Approximate values: calculated results with some random noise added.

For reference, the approximate DFT-r2SCAN minimum computed energy of the pair at 4.87 Å relative to the pair at its shortest separation (total charge -1) for the (F_O + Mg_Hf) complex in monoclinic HfO2 (P21/c, #14) is about 0.8 eV.
This section concerns 1L ZrS2 supported on Ti3C2Cl2, whose unrelaxed work of separation W_sep in approximate r²SCAN+rVV10 is about 0.05 J/m².
This section concerns the interface of β-Al0.5In0.25Ga1.25O3 with β-AlGa0.75In0.25O3, strained to β-AlIn0.25Ga0.75O3 (010) (remark: this method failed a lab check: barrier for holes), whose valence band offset of β-Al0.5In0.25Ga1.25O3 with respect to β-AlIn0.25Ga0.75O3 in approximate dielectric-dependent hybrid + spin-orbit coupling is 0.2 eV.
If approximate r²SCAN (Ansatz, relaxing) is used for a (10-11) grain boundary in Ru with interstitial O at site 1, the resulting segregation energy per point defect is about -1.18 eV.
According to approximate DFT-HSE06, the complex binding energy for n-type limit, E_F = E_c (isolated defects minus complex) for the (O_S + Se_S) complex in 2H-MoS2 equals 0.01 eV.
In the approximate DFT-HSE06 description of magnesium replacing germanium or silicon at the interface between the Ge layer and the Si0.25Ge0.75(001) substrate (2D concentration of 1.59×10¹⁴ atoms per cm²) (remark: the alloy is an ordered stand-in), the partitioning energy (bulk Ge minus bulk Si0.25Ge0.75) is -0.19 eV.
